Provenance: each value below was estimated by a machine-learned model emulating the named method, and none was calculated or measured. Some random noise has been added.

Checked the surrogate HSE06 overall cluster binding energy (all species neutral, positive when more stable than the fully separated parts) for the dopant-decorated vacancy Zn2GaV in silicon and got 5.24 eV.
[surrogate HSE06] The pair binding energy (neutral charge states, negative if unbound) for Mg substituting for Zr next to La occupying one Zr site in ZrSiO4 (I41/amd) is -0.09 eV.
With surrogate HSE06, the neutral complex binding energy for an interstitial F atom in the first coordination shell of interstitial N in zinc-blende InP is 1.2 eV.
The short answer is that the surrogate HSE06 defect-pair binding energy (all species neutral, positive for attraction) for interstitial Mn as a nearest neighbour of a single Cl interstitial in CaF2 is about 6.7 eV.
Surrogate HSE06 puts the incremental binding energy (separate cluster and interstitial minus the combined complex, all neutral) for the N interstitial held at the vacancy-centred Te2V cluster in germanium at 2.11 eV.
Modelling a layer of Bi(0001) on a substrate of Sc-ended aluminium diboride-type ScB2(0001) with an amount of H equivalent to 1.57 ML sandwiched between them (remark: this method has passed no lab check, and failed one on pairs that react) with surrogate r2SCAN+rVV10, one finds that the work of separation after relaxation is about 0.71 J/m2.
In the surrogate r2SCAN description of a film of Sn(100) on HfSi2(111) (C49 structure) with a sheet density of 1.1e15 H atoms per cm² at the interface (remark: not checked against measurements), the work of separation is about 0.19 J/m².
Using surrogate HSE06, we find that the defect-pair binding energy for the Zn_Si substitutional defect and one Ba atom in place of a host Ge atom side by side in SiGe, ordered as zinc blende (the real alloy is random) (remark: all defects neutral) is 1.22 eV.
Question: For Ag occupying one Ge site paired with an extra Nb atom between lattice sites at nearest-neighbour distance in Ge (Fd-3m) (remark: all defects neutral), what is the pair binding energy in surrogate HSE06? Answer: 1.8 eV.
